Surrogate-model predictions

According to estimated r²SCAN+rVV10, ThSe (100) [Fm-3m] on a TiN (100) [Fm-3m] substrate has an interfacial work of separation of 1.24 J m-2.

At the estimated r²SCAN+rVV10 level, Au (111) [Fm-3m] on an Ag2SiO3 (011) [P2_12_12_1] substrate (remark: this method failed a lab check: work of separation) shows an interfacial work of separation of 1.44 J m-2.